Machine-learning estimates, not calculations

With ML-HSE, we obtain for a pair made of Ti incorporated on the Al sublattice and Mn incorporated on the Al sublattice in wurtzite AlN a binding energy of the complex (energy released on pairing) for (Mn_{Al}-Ti_{Al})⁰ from Mn_{Al}⁻ + Ti_{Al}⁺ of 0.77 eV.
Calculations on Nb on Hf's site next to interstitial Li in monoclinic HfO2 (space group P21/c) with ML-predicted HSE yield a binding energy of the complex (energy released on pairing) for (Nb_{Hf}-Li_{i})⁺ from Nb_{Hf}⁰ + Li_{i}⁺ of 0.18 eV.
Calculations on a pair made of a Cr interstitial defect and Mg incorporated on the Zr sublattice in monoclinic ZrO2 (space group P21/c, #14) with ML-predicted HSE yield a binding energy of the complex (energy released on pairing) for Fermi level at the host's own trapped hole's level of 0.27 eV.
With ML-predicted r²SCAN, we obtain for N migration by the interstitial mechanism in SiC (space group F-43m) (3C, charge -1) a migration barrier of 2.43 eV.
Calculations on a pair made of Zr incorporated on the Si sublattice and Ti incorporated on the Si sublattice in beta-Si3N4 (space group P63/m, #176) with estimated HSE (remark: shallow levels aren't counted) yield a charge-state transition level (2-/3-) referenced to the VBM of 5.52 eV.
Calculations on a pair made of substitutional Pd and substitutional Pd in diamond cubic Si with estimated HSE yield a binding energy of the complex (energy released on pairing) for (Pd_{Si}-Pd_{Si})⁻ from Pd_{Si}⁻ + Pd_{Si}⁰ of 1.25 eV.
With ML-predicted HSE, we obtain for a pair made of O on the Si site and Ge incorporated on the Si sublattice in α-quartz SiO2 (space group P3221, #154) (remark: shallow levels aren't counted) a charge-state transition level (2+/+) referenced to the VBM of 0.5 eV.